Machine-learning estimates, not calculations

Pbcn V2C(110) on Fm-3m HfO2(110); ML-r2SCAN+rVV10 (remark: this method failed a lab check: work of separation); separation work: 3.5 J/m2
P6222 NbSi2(10-10) on P63/mmc Co(0001); ML-r2SCAN+rVV10; separation work: 4.1 J/m2
Immm Na₂PtO₂(010) covered by I4₁md NbP(101); ML-r2SCAN+rVV10 (remark: this method failed a lab check: work of separation); separation work: 1.3 J/m2
Mn5Si3-type Ti₅Si₃(101̄0) covered by Y(0001); ML-r2SCAN+rVV10 (remark: this method has passed no lab check, and failed one on pairs that react); ideal work of separation (W_sep): 3.1 J/m2
Fm3̄m CeO₂(111) covered by Pm3̄m ScPt₃(100); ML-r2SCAN+rVV10 (remark: this method failed a lab check: work of separation); separation work: 1.9 J/m2
P2₁/m ZrSe₃(001) covered by I4/mcm Cr₅B₃(001); ML-r2SCAN+rVV10 (remark: this method failed a lab check: work of separation); separation work: 3.3 J/m2
Fm-3m Ag(100) on Immm Na2PtO2(010); ML-r2SCAN+rVV10 (remark: this method failed a lab check: work of separation); separation work: 1.1 J/m2
P-6m2 WC(11-20) on P63mc ZnS(10-10) [4H polytype]; ML-r2SCAN+rVV10 (remark: this method failed a lab check: work of separation); separation work: 1.6 J/m2